Ca1 Fe2 P1 Si1 in I4mm, No. 107, (112) surface
functional: ML-r²SCAN
r2SCAN-calculated oxygen adsorption energy ΔE_O: -1.31 eV

O3 Sr1 in Aea2, No. 41, (101) surface
functional: ML-RPBE
DFT-RPBE OH adsorption energy: 0.62 eV

H3 Mn5 P2 in R-3m, No. 166, (10-11) surface
functional: ML-r²SCAN
r2SCAN-calculated carbon adsorption energy ΔE_C: 2.82 eV

WNi4Al3 in R-3m, (01-18) surface
functional: ML-RPBE
E_ads(N) from RPBE: -1.27 eV

Co3CuGa4 in P4/mmm, (001) surface
functional: ML-RPBE
E_ads(H) from RPBE: -0.13 eV

C10H8O2 in P-1, No. 2, (10-4) surface
functional: an ML model of the study of adsorption in HSE06 (starting from r2SCAN's structures)
fluorine adsorption energy calculated with the HSE06 hybrid functional: 0.73 eV

Be4 Bi1 Mn7 in P4/nmm, No. 129, (111) surface
functional: ML-RPBE
E_ads(H) from RPBE: -0.51 eV

Ga1 Ni2 in Pnma, No. 62, (210) surface
functional: ML-RPBE
E_ads(N) from RPBE: 0.30 eV